Estimated by a model fitted to DFT

crystal & functional & remark & result \\
\hline
film of orthorhombic NiFe2O4(100) [spinel (110)] on perovskite GdScO3(001) & ML-predicted r2SCAN+rVV10 & - & ideal work of separation (W_sep) 3.11 J m-2 \\
Ti-terminated aluminium diboride-type TiB2(0001) with a Cd(0001) overlayer & ML-predicted r2SCAN+rVV10 & this method has passed no lab check, and failed one on pairs that react & separation work 3.21 J m-2 \\
film of rock-salt LiI(110) on monoclinic HfSe3(10-1) & ML-predicted r2SCAN+rVV10 & - & ideal work of separation (W_sep) 0.29 J m-2 \\
P4/mmm MnIr(112) on Fm-3m ScB12(110) & ML-predicted r2SCAN+rVV10 & - & ideal work of separation (W_sep) 4.64 J m-2 \\
P63/m Si3N4(11-20) on P42/mnm MgF2(110) & ML-predicted r2SCAN+rVV10 & - & ideal work of separation (W_sep) 1.57 J m-2 \\
film of tetragonal TaO2(100) on trigonal Ag2F(10-10) & ML-predicted r2SCAN+rVV10 & - & ideal work of separation (W_sep) 1.52 J m-2 \\
F-43m NiMnSb(100) on P6/mmm LaGa2(10-12) & ML-predicted r2SCAN+rVV10 & - & ideal work of separation (W_sep) 2.61 J m-2 \\
Cu(001) on SrSnO3(001) (orthorhombic perovskite structure) & ML-predicted r2SCAN+rVV10 & this method failed a lab check: a work of adhesion's change between two substrates & separation work 1.6 J m-2 \\
P21/m ZrTe3(001) on C2/m CoGe(110) & ML-predicted r2SCAN+rVV10 & - & ideal work of separation (W_sep) 1.13 J m-2 \\
Fm-3m KCl(100) on Ia-3 Sc2O3(100) & ML-predicted r2SCAN+rVV10 & - & ideal work of separation (W_sep) 0.85 J m-2 \\
film of tetragonal TaMoN(001) on L12 NbRh3(111) & ML-predicted r2SCAN+rVV10 & - & ideal work of separation (W_sep) 2.7 J m-2 \\
film of cubic LiZn(110) on orthorhombic BaPbO3(121) & ML-predicted r2SCAN+rVV10 & this method failed a lab check: work of separation & ideal work of separation (W_sep) 3.4 J m-2 \\
film of zircon-type HfSiO4(100) on rhombohedral NaLuS2(0001) & ML-predicted r2SCAN+rVV10 & - & ideal work of separation (W_sep) 0.41 J m-2 \\
film of trigonal Sb2Te(0001) on γ′-Cu3Al(100) & ML-predicted r2SCAN+rVV10 & - & ideal work of separation (W_sep) 1.16 J m-2 \\
film of CsCl-type LiTl(111) on D022 NbGa3(101) & ML-predicted r2SCAN+rVV10 & - & ideal work of separation (W_sep) 1.83 J m-2 \\
Pnma NiSi(111) on P63/mmc Ta2AlC(0001) & ML-predicted r2SCAN+rVV10 & - & ideal work of separation (W_sep) 4.63 J m-2 \\